Machine-learning estimates for real and hypothetical materials (not simulated directly).

When Pt4 Sb4 Zr3 [I4̄2m, tetragonal] is calculated with ML-r2SCAN, the ΔE_f is -1.02 eV per atom.

When N on O's site in Ca2(C2O4)Cl2·2H2O [C2/m] is calculated with ML-DD-RSH-CAM (remark: further charges may be stable), the ε(0/-) − E_v is 4.73 eV.